Surrogate-model predictions for known or invented materials:

HfO$_{3}$Ra [Pnma], Ra vacancy (V$_{\mathrm{Ra}}$) diffusion, ion charge: 2, path: the easiest / ML-r2SCAN on a learned potential's paths / E$_{m}$ 3.79 eV
O$_{4}$RuTi [C2/m], Ti vacancy (V$_{\mathrm{Ti}}$) diffusion, ion charge: 3, path: the easiest / ML-r2SCAN on a learned potential's paths / E$_{m}$ 2.03 eV
C$_{3}$CoO$_{3}$Sc$_{3}$ [P6$_{3}$/m], Sc interstitial migration, ion charge: 2, path: the easiest / ML-r2SCAN on a learned potential's paths / E$_{m}$ 1.82 eV
Ag2MgO2 [Ibam], O migration by the vacancy mechanism, charge: -2, path: the easiest / ML-r2SCAN on a learned potential's paths / E$_{m}$ 1.05 eV